Q: What does ML-r2SCAN+rVV10 give for Y$_2$CdSe$_4$ (Fd-3m, cubic)?
A: The vibrational free energy F$_{vib}$ at T = 600 K is -194 meV per atom.